Neural-network predictions for known or invented materials (not simulated directly)

ML-r²SCAN+rVV10 with HSE06 band edges predicts that Si on Al's site in BaAl2O4 (space group Cccm) (in the growth that favours it most) (remark: further charges may be stable) has a formation energy (E_F = E_g/2) of -0.95 eV.

ML-r²SCAN with HSE06 band edges predicts that a rhodium-on-magnesium substitution in Ac₂MgSiO₆ (space group R3̄, rhombohedral) (in the growth that favours it most) (remark: further charges may be stable) has a formation energy (E_F = E_g/2) of 0.61 eV.

ML-r²SCAN with HSE06 band edges predicts that Nd on Ga's site in GaPO4 (space group Cmcm) (in the growth that favours it most) (remark: further charges may be stable) has a formation energy (E_F = E_g/2) of 2.51 eV.

ML-r²SCAN with HSE06 band edges predicts that a nitrogen-on-oxygen substitution in ZnAl₂O₄ (space group Fd3̄m, cubic) (in the growth that favours it most) (remark: further charges may be stable) has a formation energy (E_F = E_g/2) of 2.51 eV.